Q: What does ML-r2SCAN shifted to the HSE06 gap with spin–orbit coupling give for BrHOSn (#143)?
A: The long-wavelength birefringence is 0.123.

Task: estimate the ML-r2SCAN+rVV10 shifted to the HSE06 gap result for BiOF (bismuthyl fluoride) (#14).
Answer: long-wavelength birefringence 0.093

Task: estimate the ML-r2SCAN+rVV10 shifted to the HSE06 gap result for Au<sub>3</sub>Bi<sub>2</sub>Cs<sub>10</sub>P<sub>7</sub>Pb<sub>7</sub> (#64).
Answer: long-wavelength birefringence 0.268

Task: estimate the ML-r2SCAN+rVV10 shifted to the HSE06 gap result for Ag<sub>2</sub>ClI<sub>2</sub>Na (#36).
Answer: long-wavelength birefringence 0.036